Surrogate-model predictions

With estimated r2SCAN+rVV10, we obtain for fcc cobalt(110) grown on Nb3Te4(10-10) a separation work of 2.1 J m-2.
With estimated r2SCAN+rVV10, we obtain for R-3m KDyS2(0001) on Pmc21 AlInN2(010) [wurtzite (10-10)] a separation work of 0.45 J m-2.
With estimated r2SCAN+rVV10, we obtain for P63/mcm Hf5Al3N(10-10) on Pnma Sb2Se3(100) (remark: this method failed a lab check: work of separation) a separation work of 2.05 J m-2.
With estimated r2SCAN+rVV10, we obtain for a film of CuPd(110) on molybdenum dioxide (−101) (tugarinovite structure) (remark: this method has passed no lab check, and failed one on pairs that react) an ideal work of separation (W_sep) of 1.2 J m-2.